AlAs0.9375Sb0.0625/In0.25Al0.75As heterojunction on a (001) GaAs substrate by ML-HSE06 + spin-orbit coupling (remark: this method failed a lab check) → electron barrier from the first layer into the second 0.1 eV
In0.625Ga0.375As0.875Sb0.125/Hg0.0625Zn0.25Cd0.6875S0.0625Se0.9375 heterojunction on a (110) InAs0.9375Sb0.0625 substrate by ML-HSE06 + spin-orbit coupling (remark: this method failed a lab check) → electron barrier from the first layer into the second 0.3 eV
In0.5Ga0.5As0.9375Sb0.0625/GaAs0.875Sb0.125 on In0.375Al0.625As(001) by ML-HSE06 + spin-orbit coupling (remark: this method failed a lab check) → electron barrier from the first layer into the second 0.2 eV
AlAs0.5Sb0.5/GaAs heterojunction on a (001) InP substrate by ML-HSE06 + spin-orbit coupling (remark: this method failed a lab check) → electron barrier from the first layer into the second -0.6 eV
In0.25Al0.375Ga0.375Sb/In0.3125Ga0.6875Sb heterojunction on a (001) GaSb substrate by ML-HSE06 + spin-orbit coupling (remark: this method failed a lab check) → electron barrier from the first layer into the second -0.4 eV
Al0.1875Ga0.8125N/Al0.3125In0.6875N on GaN(0001) by ML-HSE06 + spin-orbit coupling (remark: this method failed a lab check) → electron barrier from the first layer into the second -1.2 eV
In0.25Al0.1875Ga0.5625N/In0.1875Al0.8125N heterojunction on a (10−10) Mg0.375Zn0.625O substrate by ML-HSE06 + spin-orbit coupling (remark: this method failed a lab check) → electron barrier from the first layer into the second 0.7 eV
Zn0.3125Cd0.6875Se/AlAs0.5625Sb0.4375 heterojunction on a (001) Zn0.125Hg0.875Se substrate by ML-HSE06 + spin-orbit coupling (remark: this method failed a lab check) → electron barrier from the first layer into the second 0.8 eV
In0.3125Al0.6875As0.5P0.5/Al0.25Ga0.75As0.875Sb0.125 heterojunction on a (001) GaAs substrate by ML-HSE06 + spin-orbit coupling (remark: this method failed a lab check) → electron barrier from the first layer into the second 0.1 eV
In0.8125Ga0.1875As/In0.375Al0.625As0.125Sb0.875 heterojunction on a (001) InAs substrate by ML-HSE06 + spin-orbit coupling (remark: this method failed a lab check) → electron barrier from the first layer into the second 1.3 eV
MgS0.875Te0.125/In0.25Al0.75As0.25P0.75 heterojunction on a (110) GaAs substrate by ML-HSE06 + spin-orbit coupling (remark: this method failed a lab check) → electron barrier from the first layer into the second -0.3 eV
ZnS/MgS0.5625Se0.4375 heterojunction on a (001) In0.0625Al0.9375P substrate by ML-HSE06 + spin-orbit coupling (remark: this method failed a lab check) → electron barrier from the first layer into the second 0.2 eV
GaAs0.0625Sb0.9375/In0.1875Al0.4375Ga0.375Sb heterojunction on a (001) GaSb substrate by ML-HSE06 + spin-orbit coupling (remark: this method failed a lab check) → electron barrier from the first layer into the second 0.5 eV
In0.125Ga0.875As/In0.5Al0.125Ga0.375P heterojunction on a (001) GaAs substrate by ML-HSE06 + spin-orbit coupling (remark: this method failed a lab check) → electron barrier from the first layer into the second 0.4 eV
Si0.8125Ge0.1875/Si heterojunction on a (110) Si0.0625Ge0.9375 substrate by ML-HSE06 + spin-orbit coupling (remark: this method failed a lab check) → electron barrier from the first layer into the second -0.1 eV
In0.625Ga0.375As0.6875P0.3125/In0.4375Ga0.5625As0.75P0.25 heterojunction on a (001) AlAs0.25Sb0.75 substrate by ML-HSE06 + spin-orbit coupling (remark: this method failed a lab check) → electron barrier from the first layer into the second 0.0 eV
AlAs0.125Sb0.875/In0.3125Al0.6875As0.3125P0.6875 heterojunction on a (001) In0.5625Ga0.4375As substrate by ML-HSE06 + spin-orbit coupling (remark: this method failed a lab check) → electron barrier from the first layer into the second -0.3 eV
Zn0.375Cd0.625S0.6875Te0.3125/In0.5Ga0.5P0.5Sb0.5 on InAs(001) by ML-HSE06 + spin-orbit coupling (remark: this method failed a lab check) → electron barrier from the first layer into the second 0.1 eV
In0.5625Ga0.4375As0.125Sb0.875/InAs0.625P0.375 heterojunction on a (110) InAs substrate by ML-HSE06 + spin-orbit coupling (remark: this method failed a lab check) → electron barrier from the first layer into the second -0.6 eV
GaAs0.3125Sb0.6875/Al0.25Ga0.75As0.75Sb0.25 heterojunction on a (001) In0.25Al0.75As substrate by ML-HSE06 + spin-orbit coupling (remark: this method failed a lab check) → electron barrier from the first layer into the second -0.1 eV
MgS0.125Se0.0625Te0.8125/Hg0.0625Mg0.9375Te heterojunction on a (001) Hg0.625Zn0.375Te substrate by ML-HSE06 + spin-orbit coupling (remark: this method failed a lab check) → electron barrier from the first layer into the second 0.0 eV
In0.6875Ga0.3125As0.5625P0.4375/Cd0.8125Mg0.1875S0.5625Se0.4375 heterojunction on a (001) InP substrate by ML-HSE06 + spin-orbit coupling (remark: this method failed a lab check) → electron barrier from the first layer into the second 0.1 eV
In0.125Ga0.875As/Zn0.3125Cd0.6875S0.9375Se0.0625 heterojunction on a (001) In0.8125Ga0.1875P substrate by ML-HSE06 + spin-orbit coupling (remark: this method failed a lab check) → electron barrier from the first layer into the second 0.0 eV
In0.25Al0.1875Ga0.5625As/GaP heterojunction on a (110) Al0.9375Ga0.0625P substrate by ML-HSE06 + spin-orbit coupling (remark: this method failed a lab check) → electron barrier from the first layer into the second 0.4 eV